Formula, Space group, Functional, ħω_p [eV]
monoclinic Pd2Sr3La4, #12, ML-DFT (r2SCAN), 1.79
Ca2Pd3As2, C2/m, ML-DFT (r2SCAN), 3.37
MnGaW4S8, F-43m, ML-DFT (r2SCAN), 1.34
cubic VFe4Zn, #216, ML-DFT (r2SCAN), 3.65
hexagonal Y8Al3Ga8Co16Si, #187, ML-DFT (r2SCAN), 1.75
SrCd4Sn2, P42/mnm, ML-DFT (r2SCAN), 3.69
triclinic SrCa2Zn2Ga2, #2, ML-DFT (r2SCAN), 2.83
rhombohedral CaPd4GaSi2, #166, ML-DFT (r2SCAN), 5.74
cubic Mg6Zn2Cr12CuIr9, #216, ML-DFT (r2SCAN), 1.74
MnGa13CoCu28, Fmm2, ML-DFT (r2SCAN), 4.77
tetragonal Zr8MnFe2Ge4, #139, ML-DFT (r2SCAN), 2.14
cubic ZrPdCuZn, #216, ML-DFT (r2SCAN), 4.75